## Na3Sc2SbTe6 in P-1
ML-r2SCAN results
electronic permittivity by r2SCAN: 9.3

## K2Mn3V2O8(CO3) in Pnma
ML-PBEsol+U, on the structure from r2SCAN+U results
electronic permittivity: 3.92

## CsZnGa2Sb2AsSe in Cm
ML-r2SCAN results
electronic permittivity by r2SCAN: 10.4

## zirconium sesquioxide in Pnma
ML-HSE06 results
electronic permittivity: 11.0

## Ac2BeCd2S7 in Cc
ML-r2SCAN results
electronic permittivity by r2SCAN: 5.87

## HgRh2O4 in Fd-3m
ML-r2SCAN results
electronic permittivity: 9.2

## Ti2SnO5 in Pbam
ML-r2SCAN results
electronic permittivity by r2SCAN: 6.43

## CsKAsP2 in Fmmm
ML-HSE06 results
electronic permittivity: 5.13